Calculated results with some random noise added

approximate HSE06 predicts that F occupying one O site as a nearest neighbour of La substituting for Hf in o-HfO2 [Pca21] has a binding energy, neutral complex from neutral partners of 5.38 eV. approximate HSE06 predicts that B on C's site next to a vacancy of C in 4H-SiC has a location of ε(0/-1) above the valence band edge of 2.28 eV.